Estimates, from a fitted model

# ML-estimated average volume per atom [Å³]; ML-estimated highest Γ-point phonon frequency [cm-1]; ML-estimated thermal conductivity [W/(m K)]; ML-estimated formation enthalpy [eV/atom]
Tl3Cu2Bi5S10, 25 294 0.52 -0.36
Cr0.8Nb0.2O2, 10.0 780 4.66 -2.3
GaI3Cl12, 30 429 0.79 -0.58
Fe2H8S3Br2O12, 11.9 2859 1.79 -1.2
Rb3Na3Ti3CoF21, 14.7 653 1.24 -3.3
Rb2KVO4, 19.3 863 1.04 -2.3
P4mm SrLuScCuO5, 12.3 751 2.77 -3.1
P21/c GdBr3O9, 15.3 875 1.61 -0.69
Fe5Si2Co5C2, 10.5 590 11.2 -0.21
W2CoB1.94C0.06, 10.2 697 28.0 -0.40
NaY2RuO6, 12.2 722 2.68 -2.7
Be3Al2ZnSe7, 20 547 4.05 -1.0
Cs2CuC2O6, 17.3 1580 1.56 -1.7
Pm-3m Ca3SbN0.98As0.02, 23 327 3.03 -1.2
NaMnCaI2O11, 13.8 869 1.48 -1.2
ReHO4, 13.4 1888 2.61 -1.4
LiBaAgP2Cd, 22 348 1.62 -0.70
BaCo2Ir2O7, 12.0 701 2.88 -1.4
KBa2Cu3O6, 15.8 607 2.82 -1.7
SrCa2F6, 14.4 364 4.00 -4.2
YPd2O, 15.2 398 21.2 -1.7
Tl3Y3As0.8Se9.2, 28 271 0.56 -1.1
CeBaN2, 18.6 588 3.80 -1.4
Cs2ZnGe2O6, 18.1 867 1.68 -2.0